Machine-learning estimates, not calculations

estimated hybrid DFT (HSE06) run on θ-Al2O3 (space group C2/m), Hf on Al's site next to Zr on Al's site (remark: shallow levels aren't counted) finished: transition level above valence band (0/-1) = 5.6 eV
ML-hybrid DFT (HSE06) run on 4H-carborundum (space group P6_3mc, no. 186), Cu_i–K_i pair finished: binding energy (positive if they attract) (between neutral defects) = 1.46 eV
estimated hybrid DFT (HSE06) run on ZrO2 (space group P21/c), Na migration by the interstitial mechanism, monoclinic, charge +1 finished: migration barrier = 2.32 eV
surrogate hybrid DFT (HSE06) run on Si (elemental silicon), N_Si–Cr_i pair finished: binding energy (positive if they attract) (between neutral defects) = 2.1 eV
estimated DFT (r2SCAN) run on cuprite red copper oxide, interstitial Ti diffusion, q = +1 finished: migration barrier = 0.63 eV
ML-hybrid DFT (HSE06) run on m-hafnium(IV) oxide, As_O–Lu_Hf pair finished: binding energy (positive if they attract) (between neutral defects) = 2.41 eV
ML-hybrid DFT (HSE06) run on wurtzite GaN (space group P63mc), La on Ga's site next to interstitial N (remark: shallow levels aren't counted) finished: transition level above valence band (+2/+1) = 0.56 eV
surrogate DFT (r2SCAN) run on bixbyite diindium trioxide, diffusion of In-site Mn via In vacancies, q = -3 finished: migration barrier = 2.18 eV
surrogate hybrid DFT (HSE06) run on wurtzite AlN (space group P63mc), La on Al's site next to Si on N's site (remark: shallow levels aren't counted) finished: transition level above valence band (+2/+1) = 1.65 eV
estimated hybrid DFT (HSE06) run on quartz (silicon(IV) oxide) (space group P3_221, no. 154), N_O–Vac_Si pair finished: binding energy (positive if they attract) (N_O(-1) + v_Si(-4) → N_O–v_Si(-5)) = -2.43 eV
surrogate hybrid DFT (HSE06) run on hexagonal lanthanum sesquioxide, interstitial Se diffusion, q = -2 finished: migration barrier = 1.01 eV